Surrogate-model predictions

monoclinic ZrO$_2$ [P2$_1$/c, monoclinic], oxygen-calcium pair (O$_{i}$–Ca$_{Zr}$) | estimated HSE06 | binding energy (positive if they attract) (Ca_Zr(0) + O_i(0) → Ca_Zr–O_i(0)) 1.4 eV
beta-Ga$_2$O$_3$ [C2/m, monoclinic], fluorine-germanium pair (F$_{i}$–Ge$_{Ga}$) | ML-estimated HSE06 | binding energy (positive if they attract) (Fermi level at the host's own trapped hole's level) -0.4 eV